Estimates for ideal, clean interfaces

crystal; method; remark; work of separation [J/m^2]
Fd-3m ScNi2(100) on Pm-3m ScPt3(111); ML-predicted r²SCAN+rVV10; -; 3.96
Pm-3m HoHg(100) on P21/c Ba2TiO4(10-1); ML-predicted r²SCAN+rVV10; this method failed a lab check: work of separation; 1.78
Al(001) on Mo5Si3(101) (W5Si3 structure); ML-predicted r²SCAN+rVV10; this method has passed no lab check, and failed one on pairs that react; 3.34
Ti3AlC2(0001)/RbLaSe2(0001) interface; ML-predicted r²SCAN+rVV10; this method failed a lab check: work of separation; 0.33
CsAu(110)/ZrSiO4(100) interface; ML-predicted r²SCAN+rVV10; -; 0.69
LiGa(100)/Ac(110) interface; ML-predicted r²SCAN+rVV10; -; 1.53
cubic C(111)/zinc-blende BN(111)B interface; ML-predicted r²SCAN+rVV10; -; 4.7
YPt3(111)/ZnO(11-20) interface; ML-predicted r²SCAN+rVV10; this method failed a lab check: work of separation; 1.94
YCo5(10-10)/Pt2Si3(0001) interface; ML-predicted r²SCAN+rVV10; -; 4.13
Pm-3m RuAl(111) on P-31m Ta2N(10-10); ML-predicted r²SCAN+rVV10; -; 5.27
Hf3Te2(001)/PtCoO2(01-12) interface; ML-predicted r²SCAN+rVV10; -; 0.65
Fd-3m LaRu2(111) on Pm-3m LaCd(100); ML-predicted r²SCAN+rVV10; -; 2.64
Pmmn CuTe(001) on Cmcm ScGe(001); ML-predicted r²SCAN+rVV10; -; 0.76
FeSn(10-10)/CuGaSe2(101) interface; ML-predicted r²SCAN+rVV10; this method failed a lab check: work of separation; 1.15
CaCd2As2(0001)/HfSe2(0001) interface; ML-predicted r²SCAN+rVV10; -; 0.45
TiSe(10-10)/Li2S(111) interface; ML-predicted r²SCAN+rVV10; this method failed a lab check: work of separation; 0.28